Estimates from a network trained on simulations for possibly hypothetical materials (not first-principles results).

When CoNi6As4Ru (P-62m) is calculated with ML-r2SCAN meta-GGA, the estimated band gap is 0.00 eV.

When a SrZr0.25Ti0.75O3/NaNbO3 heterostructure (substrate: KTaO3(001)) is calculated with an ML model of a dielectric-dependent hybrid + SOC (remark: this method failed a lab check), the electron barrier from the first layer into the second is -0.46 eV.

When hexagonal Nd (0001) with a cubic YSe (100) overlayer is calculated with ML-r2SCAN+rVV10 (remark: this method failed a lab check), the work of separation is 1.40 J/m².

When CuSi on amorphous HfSiO4, with 2 O/nm² at the interface is calculated with ML-r2SCAN meta-GGA (remark: a learned potential made the glass), the unrelaxed work of separation is 1.37 J/m².